Estimates, from a fitted model

compound | ML-estimated energy gap [eV]
Sm2W2S7: 0.90
La<sub>2</sub>HfSe<sub>5</sub>: 0.97
AgGe<sub>3</sub>BiTe<sub>5</sub>: 0.48
CuTeSe<sub>2</sub>: 0.83
Li<sub>3</sub>Ta<sub>2</sub>Tl<sub>3</sub>S<sub>8</sub>: 2.21
TePb<sub>2</sub>Li<sub>0.1</sub>Se<sub>0.9</sub>: 0.36
Na<sub>2</sub>Sr<sub>3</sub>Li<sub>3</sub>H<sub>11</sub>: 4.14
Ge<sub>3</sub>S<sub>7</sub>Sr: 3.03
KAl<sub>3</sub>O<sub>5</sub>: 6.70
ZnCrO2: 2.52
Sc<sub>2</sub>H<sub>6</sub>Te<sub>3</sub>O<sub>12</sub>: 4.35
Sr<sub>2</sub>Ca<sub>2</sub>Fe<sub>4</sub>O<sub>10</sub>: 1.92
Ba<sub>4</sub>P<sub>2</sub>O: 1.21
CaZrO<sub>0.33</sub>S<sub>2.67</sub>: 2.33
Mn<sub>0.91</sub>Fe<sub>0.09</sub>TiO<sub>3</sub>: 2.17
SnS<sub>1.8</sub>Se<sub>0.2</sub> [P-3m1, #164]: 1.96
Eu<sub>0.8</sub>Gd<sub>0.2</sub>NbO<sub>4</sub>: 4.38
Cs<sub>2</sub>Zn<sub>3</sub>S<sub>4</sub>: 3.98
Ba2AlBrO3: 5.26
MoSe<sub>1.96</sub>S<sub>0.04</sub>: 1.48
Ag<sub>2</sub>Sn(SbS<sub>3</sub>)<sub>2</sub>: 1.55
SiSbSe<sub>3</sub>: 1.18
LaMoN<sub>3</sub>: 1.08
Hg<sub>2</sub>MgSe<sub>3</sub>: 1.09
Ca0.08Sr0.92HgO2: 3.32
SbLi<sub>2</sub>Te<sub>3</sub> [C2/m, #12]: 0.48
CuZrSe<sub>4</sub>: 0.88
K2.4Rb0.6PS4: 3.60
Al2SnSiS6: 2.64
Ti<sub>0.76</sub>Hf<sub>0.24</sub>O<sub>2</sub>: 3.29
Cd<sub>3</sub>PSe<sub>4</sub>I: 2.33
In2FeS3.78Se0.22: 1.38